Learned estimates of DFT results for possibly hypothetical materials

## C5 Mo4 Ti3 [R-3m, No. 166]
ML-r²SCAN results
plasma energy: 3.71 eV

## La1 Mg2 N1 Sn1 [P4/mmm, No. 123]
ML-r²SCAN results
plasma energy: 1.39 eV

## Ba2SrAl2Ge2 [Immm]
ML-r²SCAN results
plasma energy: 2.14 eV

## Al6 Ba1 Co2 Ga3 [P4332, No. 212]
ML-r²SCAN results
plasma energy: 2.38 eV

## N1 Sb2 Sc4 [I4/mmm, No. 139]
ML-r²SCAN results
plasma energy: 2.77 eV

## Al1 In5 Nb1 [P4/mbm, No. 127]
ML-r²SCAN results
plasma energy: 4.46 eV

## Au1 Ca1 Rh1 Si2 [I-4m2, No. 119]
ML-r²SCAN results
plasma energy: 4.81 eV

## Au2 In1 Pt1 Sn4 Sr1 [C222, No. 21]
ML-r²SCAN results
plasma energy: 4.48 eV

## Ca1 Si2 Y1 [Cmcm, No. 63]
ML-r²SCAN results
plasma energy: 2.67 eV

## Cr2 Ir3 Mn1 Rh3 [C2/m, No. 12]
ML-r²SCAN results
plasma energy: 3.52 eV

## Ge1 Mo3 Ru2 V6 [Cmmm, No. 65]
ML-r²SCAN results
plasma energy: 3.65 eV

## P1 Zn1 Zr2 [Amm2, No. 38]
ML-r²SCAN results
plasma energy: 3.68 eV

## Ag1 Si8 Y3 [R3m, No. 160]
ML-r²SCAN results
plasma energy: 3.07 eV

## Ba4 Mg1 Sr1 Te4 Zn1 [P63/mmc, No. 194]
ML-r²SCAN results
plasma energy: 1.25 eV

## Sr6RhZn5 [P1]
ML-r²SCAN results
plasma energy: 2.58 eV

## Sr4Pt2Zn3 [C2/m]
ML-r²SCAN results
plasma energy: 3.19 eV